A fitted model's guesses for real and hypothetical materials (not first-principles results).

At the ML-r2SCAN level, NaLi2InCl6 [R3] shows an electron effective mass of 1.04 m_0.
According to ML-r2SCAN+rVV10 with HSE06 band edges, the AuAl<sub>2</sub>(111)/1L PtTe<sub>2</sub> contact (remark: this method failed a lab check) has an electron barrier height of 0.79 eV.
At the ML-r2SCAN level, Y<sub>4</sub>Sc<sub>2</sub>B<sub>9</sub>P<sub>2</sub>C [#51] shows a bulk modulus B<sub>0</sub> of 161 GPa.
According to an ML model of a dielectric-dependent hybrid+SOC, a β-In<sub>1.25</sub>Al<sub>0.75</sub>O<sub>3</sub>/β-Ga<sub>1.5</sub>Al<sub>0.5</sub>O<sub>3</sub> heterostructure, pseudomorphic on β-AlIn<sub>0.25</sub>Ga<sub>0.75</sub>O<sub>3</sub>(010) (remark: this method failed a lab check) has a ΔE<sub>v</sub> (β-Al<sub>0.75</sub>In<sub>1.25</sub>O<sub>3</sub> relative to β-Al<sub>0.5</sub>Ga<sub>1.5</sub>O<sub>3</sub>) of 0.12 eV.
At the ML-HSE06 level, La<sub>8</sub>Co<sub>2</sub>S [#12] shows an estimated bandgap of 0.00 eV.
At the ML-r2SCAN+rVV10 with HSE06 band edges level, a F substitutional on S (F<sub>S</sub>) in Bi<sub>2</sub>AsS<sub>2</sub> [#12] (remark: further charges may be stable) shows a (0/+1) level relative to the valence band maximum of 0.63 eV.
At the ML-r2SCAN+rVV10 level, Pm-3m LaB6(111) on Pa-3 MgTe2(100) (remark: this method failed a lab check) shows a work per unit area to separate the interface into two free surfaces of 0.60 J m-2.
At the ML-r2SCAN with HSE06 band edges level, a Li self-interstitial (Li<sub>i</sub>) in Li<sub>2</sub>ScInO<sub>4</sub> [#2] (remark: further charges may be stable) shows a (0/+1) level relative to the valence band maximum of 4.72 eV.
At the ML-HSE06+SOC level, Si0.53125Ge0.46875/Si0.125Ge0.875 on Si0.5Ge0.5(110) (remark: this method failed a lab check) shows a ΔE<sub>v</sub> (Si<sub>0.53125</sub>Ge<sub>0.46875</sub> relative to Si<sub>0.125</sub>Ge<sub>0.875</sub>) of -0.42 eV.
According to ML-HSE06+SOC, a GaP<sub>0.875</sub>As<sub>0.125</sub>/In<sub>0.4375</sub>Al<sub>0.25</sub>Ga<sub>0.3125</sub>P heterostructure, pseudomorphic on GaAs(001) (remark: this method failed a lab check) has a ΔE<sub>v</sub> (GaAs<sub>0.125</sub>P<sub>0.875</sub> relative to In<sub>0.4375</sub>Al<sub>0.25</sub>Ga<sub>0.3125</sub>P) of 0.37 eV.
At the ML-r2SCAN+rVV10 level, K<sub>3</sub>ClBr<sub>2</sub> [#155] shows an electron effective mass of 0.42 m_0.
At the ML-r2SCAN level, Hf<sub>12</sub>V<sub>3</sub>SiAs<sub>2</sub> [#26] shows an estimated bandgap of 0.00 eV.
According to ML-r2SCAN, DySbO<sub>4</sub> [#2] has an average LTC at 300 K excluding isotope scattering, from r2SCAN Boltzmann transport calculations of 4.9 W/mK.
According to ML-r2SCAN with HSE06 band edges, a Li substitutional on Zn (Li<sub>Zn</sub>) in AgZnPO<sub>4</sub> [#14] (remark: further charges may be stable) has a (-1/0) level relative to the valence band maximum of 1.47 eV.
According to ML-HSE06, the (001) facet of Mg<sub>2</sub>SnSe<sub>4</sub> [#66] (from the bulk band edges) has an ionisation energy of 6.19 eV.
According to ML-r2SCAN+rVV10, C<sub>12</sub>H<sub>11</sub>CuAtN<sub>3</sub>S<sub>2</sub> [#2] has an electron effective mass of 5.3 m_0.
According to ML-r2SCAN, the (10-12) facet of Fe<sub>5</sub>Ge<sub>3</sub> [#193] has a work function Φ of 4.56 eV.
At the ML-r2SCAN with HSE06 band edges level, a C substitutional on As (C<sub>As</sub>) in Hg<sub>2</sub>Ge<sub>2</sub>AsP<sub>3</sub> [#5] (at the allowed chemical potentials that minimize its formation energy) (remark: further charges may be stable) shows an E<sub>form</sub> (E<sub>F</sub> at midgap) of 2.74 eV.
According to ML-r2SCAN with HSE06 band edges, a Se substitutional on F (Se<sub>F</sub>) in LiSbF<sub>6</sub> [#148] (remark: further charges may be stable) has a (0/+1) level relative to the valence band maximum of 3.78 eV.
At the ML-r2SCAN level, Zr2NbTi3Si3 [Amm2] shows an estimated bandgap of 0.00 eV.
According to an ML model of the study of adsorption in HSE06+D4 (starting from r2SCAN's structures), the (101) facet of Mn<sub>2</sub>CuSn [#44] has a chlorine adsorption energy E<sub>ads</sub> at the HSE06-D4 level of -1.67 eV.
At the ML-r2SCAN+rVV10 with HSE06 band edges level, an Ag self-interstitial (Ag<sub>i</sub>) in Li<sub>3</sub>AgSe<sub>2</sub> [#72] (at the allowed chemical potentials that minimize its formation energy) (remark: further charges may be stable) shows an E<sub>form</sub> (E<sub>F</sub> at midgap) of 1.41 eV.
According to ML-r2SCAN+rVV10, Fm-3m LiBr(100)/P2<sub>1</sub>/m ZrSe<sub>3</sub>(001), fit 2 (remark: this method failed a lab check) has a work per unit area to separate the interface into two free surfaces of 0.24 J m-2.
At the ML-r2SCAN level, HfPd3 on Si(001), with segregated Te shows an energy per unit interface area of 0.98 J m-2.